According to ML-r2SCAN+U, CeS2O6 in P321 has a bulk modulus of 48.4 GPa.
According to ML-r2SCAN+rVV10, Pd3SnS in Pmmn has a predicted band gap of 0.00 eV.
According to ML-r2SCAN with hybrid band edges, InSb with an a-Zr0.6Be0.4O1.6 overlayer (remark: a learned potential made the glass; this method failed a lab check) has an electron injection barrier of 3.07 eV.
At the ML-DFT (r2SCAN) level, a neutral Sc vacancy in ScAsP2O6 in R-3c (Sc-rich) shows a formation energy of 11.92 eV.
According to ML-r2SCAN+rVV10, Fe (110) on Al-terminated 211 MAX-type V2AlC (0001) (remark: this method failed a lab check) has a work of interfacial separation per unit area of 4.13 J/m^2.
According to ML-DFT (r2SCAN), Ca2AgTaO6(001) in Fm-3m has an ionization potential (IP) of 5.32 eV.
According to ML-DFT (r2SCAN), Y4Ga2Se in P21/m has a predicted band gap of 0.00 eV.
According to ML-DFT (r2SCAN), a-ZrO2 with a crystalline W3HfC4 metal gate, interfacial oxygen 4.5 nm⁻² (remark: a learned potential made the glass; this method failed a lab check) has an eWF of 3.95 eV.
According to ML-r2SCAN+rVV10, monolayer PtS2 in contact with Au (100) has an unrelaxed work of separation W_sep of 0.85 J/m^2.
According to ML-DFT (r2SCAN), the (101) surface of Hf3YbO in Pnma has a surface energy γ of 1.58 J/m^2.
According to ML-hybrid DFT (HSE06), CsScHf7O16 in P1 has a predicted band gap of 5.91 eV.
At the ML-r2SCAN+rVV10 level, TbSb in C2/m shows an E_form of -1.31 eV per atom.
According to ML-r2SCAN+rVV10, Co(0001) on LiGaO2(100) (β-NaFeO2 structure) (remark: this method failed a lab check) has a work of interfacial separation per unit area of 1.96 J/m^2.
According to ML-DFT (r2SCAN), Fr2KRb2TlTe10 in P-1 has a modulus of rigidity of 5.2 GPa.
According to ML-DFT (r2SCAN), SiAuAl in P-62m has a free-carrier plasma frequency of 4.43 eV.
According to ML-r2SCAN+rVV10, the (1-12) surface of BaSrSmBiO6 in P-1 (remark: 4f levels left out) has an ionization potential (IP) of 5.25 eV.